Machine-learning estimates, not calculations

HfZrO4 (space group Pc), Al on Zr's site next to Sr on Hf's site, an ordered alloy by surrogate HSE06 (remark: shallow levels aren't counted) => (−/3−) CTL above the VBM 1.82 eV
zinc-blende ZnSe (space group F-43m), interstitial C next to interstitial Ni by estimated HSE06 => Eb for (C_i-Ni_i)^{+} from C_i^{0} + Ni_i^{+} (isolated defects minus complex) 0.68 eV
monoclinic zirconium dioxide, calcium–tin defect pair (CaZr–SnZr) by ML-predicted HSE06 => Eb for (Ca_Zr-Sn_Zr)^{0} from Ca_Zr^{0} + Sn_Zr^{0} (isolated defects minus complex) 0.41 eV
monoclinic HfO2 (space group P21/c), Ag on Hf's site next to In on Hf's site by estimated HSE06 => Eb for Fermi level at the host's own trapped hole's level (isolated defects minus complex) 0.41 eV
zinc-blende SiGe (space group F-43m), B on Ge's site next to K on Si's site, an ordered alloy by ML-predicted HSE06 (remark: shallow levels aren't counted) => (+/0) CTL above the VBM 0.09 eV
carbon (space group Fd-3m), magnesium–oxygen defect pair (Mg_C–O_i) by ML-predicted HSE06 => Eb for (Mg_C-O_i)^{0} from Mg_C^{0} + O_i^{0} (isolated defects minus complex) 4 eV
β-gallium(III) oxide (space group C2/m), boron–silicon defect pair (BGa–SiGa) by estimated HSE06 => Eb for (B_Ga-Si_Ga)^{+} from B_Ga^{0} + Si_Ga^{+} (isolated defects minus complex) 0.07 eV
scandia (space group Ia-3), diffusion of the Cd_Sc-Vac_Sc complex, bixbyite, q=-4 by surrogate r2SCAN => migration barrier 2.37 eV
hafnium silicate (space group I41/amd), silicon–zirconium defect pair (SiHf–ZrHf) by ML-estimated HSE06 => Eb for (Si_Hf-Zr_Hf)^{-} from Si_Hf^{-} + Zr_Hf^{0} (isolated defects minus complex) 0.16 eV
diamond cubic silicon (space group Fd-3m), chlorine–iron defect pair (Cl_i–Fe_i) by ML-predicted HSE06 => Eb for (Cl_i-Fe_i)^{2+} from Cl_i^{+} + Fe_i^{+} (isolated defects minus complex) 0.01 eV
wurtzite AlN (space group P63mc), B on Al's site next to interstitial Co by estimated HSE06 (remark: shallow levels aren't counted) => (2+/+) CTL above the VBM 1.86 eV
lithium tantalate (space group R3c), diffusion of interstitial silicon, rhombohedral, q=-2 by ML-predicted HSE06 => migration barrier 1.07 eV